Surrogate-model predictions

Formula & Symmetry & Case & Functional & Remark & Transition level above valence band (+3/+2) [eV] \\
\hline
rhombohedral LaAlO3 & R-3c & Sr on Al's site next to interstitial H & surrogate hybrid DFT (HSE06) & shallow levels aren't counted & 0.06 \\